Surrogate-model predictions

Within ML-r²SCAN+rVV10, orthorhombic MgGeN2 (100) on rhombohedral TlErS2 (0001) is found to have a work of separation per unit area of 0.32 J m⁻².
Within ML-r²SCAN+rVV10, hexagonal YCu5 (0001) on trigonal Ge2As2Te5 (0001) (remark: this method failed a lab check: work of separation) is found to have a work of separation per unit area of 1.47 J m⁻².
Within ML-r²SCAN+rVV10, Pm-3m NdZn(110) on P63/mmc Ru(0001) is found to have a work of separation per unit area of 3.53 J m⁻².
CrSi2-type TaGe2 (10-10) on α-Ti2Se (100) was studied in ML-r²SCAN+rVV10, where its work of separation per unit area equals 3.31 J m⁻².
bct In (110) on cubic Pd13Te3 (100) was studied in ML-r²SCAN+rVV10, where its work of separation per unit area equals 2.94 J m⁻².
Pm-3m BaMoO3(100) on Pm-3m Ti3AlN(110) was studied in ML-r²SCAN+rVV10, where its work of separation per unit area equals 4.39 J m⁻².
tetragonal TiAlN2 (110) [rock salt (100)] on cubic HfRu (100) was studied in ML-r²SCAN+rVV10, where its work of separation per unit area equals 3.23 J m⁻².
Within ML-r²SCAN+rVV10, cubic Mo3Ge (100) on tetragonal K2PdCl4 (001) (remark: this method failed a lab check: work of separation) is found to have a work of separation per unit area of 1.62 J m⁻².
hexagonal YCu5 (11-21) on tetragonal Ta2Ni (110) was studied in ML-r²SCAN+rVV10, where its work of separation per unit area equals 3.86 J m⁻².
Within ML-r²SCAN+rVV10, cubic BaZrO3 (110) on orthorhombic CaB2O4 (001) is found to have a work of separation per unit area of 1.02 J m⁻².
P4/mmm NbIr(100) on C2/m HgCdO2(11-1) was studied in ML-r²SCAN+rVV10 (remark: this method failed a lab check: work of separation), where its work of separation per unit area equals 4.1 J m⁻².
Within ML-r²SCAN+rVV10, tetragonal InGaAs2 (100) [zincblende (110)] on orthorhombic Y3TaO7 (100) is found to have a work of separation per unit area of 0.87 J m⁻².
orthorhombic NiSi (001) on hexagonal Pd2Ge (10-10) was studied in ML-r²SCAN+rVV10, where its work of separation per unit area equals 2.98 J m⁻².
Pm-3m CoAl(110) on P63/mmc Sr(0001) was studied in ML-r²SCAN+rVV10, where its work of separation per unit area equals 2.11 J m⁻².
Within ML-r²SCAN+rVV10, anti-ThCr2Si2-type La2BiO2 (103) on cubic ScAs (100) is found to have a work of separation per unit area of 1.11 J m⁻².
monoclinic Pt3Si (10-1) on tetragonal CuGaS2 (101) was studied in ML-r²SCAN+rVV10 (remark: this method failed a lab check: work of separation), where its work of separation per unit area equals 1.35 J m⁻².